Surrogate-model predictions

{"formula": "periclase (MgO)", "case": "Zr substituting for Mg paired with Sc substituting for Mg (Zr_Mg–Sc_Mg)", "xc": "ML-predicted HSE06", "remark": "shallow levels aren't counted", "transition level ε(+3/+2) measured from the VBM [eV]": 4.22}